Values estimated by a neural network (not first-principles results)

With ML-r²SCAN+SOC, we obtain for triclinic AsTeSe2 in P1 a spin-splitting coefficient α for conduction electrons of 0.3104 eV Å.

With ML-r2SCAN, we obtain for Ta2NbWB4 in Amm2 a Pugh ratio (K/G) of 1.38.